Machine-learning estimates for known or invented materials (not simulated directly):

When MgBr2Cl2 in P42/mmc is calculated with ML-r2SCAN+rVV10, the hole effective mass in the ab plane is 1.77 m0.

When BaSc2Pt9 intermetallic in R-3m is calculated with ML-DFT (r2SCAN), the interband imaginary permittivity ε″ at 0.5 eV is 81.

When Sc10Mn10Sb3Pd24 in Cmm2 is calculated with ML-DFT (r2SCAN), the binding energy per atom relative to free atoms (SOC included) is 4.54 eV/atom.

When ZnAl2Se4 (zinc aluminum selenide) in P-42m is calculated with ML-r2SCAN shifted to the HSE06 gap, the refractive index for 589 nm light polarised normal to the c axis is 2.48.

When BaZr2Rh in Cmcm is calculated with ML-DFT (r2SCAN), the interband imaginary permittivity ε″ at 0.75 eV is 38.6.

We ran ML-DFT (r2SCAN) on LiCa2NSe in P4/mmm and found that its specific heat cv at 298 K is 0.608 J/(g K).

We ran ML-DFT (r2SCAN) on a neutral gallium vacancy defect (Vac_{Ga}) in titanium gallium boride (TiGa3B4) in P6_3/m (gallium-rich environment) and found that its unrelaxed E_form is 0.64 eV.

When B7AlP8 in F-43m is calculated with ML-r2SCAN+rVV10, the predicted band gap volume deformation potential is 1.49 eV.

We ran ML-DFT (r2SCAN) on Sr4CaZn4InB in P4/mmm and found that its Re(ε) at 633 nm is -6.3.

When LaMg2CdGe2 in P-62m is calculated with ML-DFT (r2SCAN), the energy of formation including the spin-orbit interaction is -0.45 eV/atom.

We ran ML-r2SCAN+rVV10 with HSE06 band edges on a monoclinic MoO2(10-1) contact to AlSb(110), fit 2 (remark: this method failed a lab check) and found that its Schottky barrier height for holes is 0.30 eV.

We ran ML-DFT (r2SCAN) on cesium scandium sulfide (CsScS2) in R-3m and found that its vibrational Helmholtz energy A_vib at 298 K is -21 meV/atom.

When CdGeAs2(100) on HfSe3(001) is calculated with ML-r2SCAN+rVV10, the interface dipole potential step ΔV is -0.39 eV.

When Gd3Ga intermetallic in P-62m is calculated with ML-DFT (r2SCAN), the ρ·λ is 33.3 ×10⁻¹⁶ Ω m².

When SrAl3Cu4Pd24 intermetallic in Cm is calculated with ML-DFT (r2SCAN), the visible light transmittance of a 10 nm film is 25.2 %.

When Sc5Os4In intermetallic in P4/m is calculated with ML-DFT (r2SCAN), the E_coh is 6.00 eV/atom.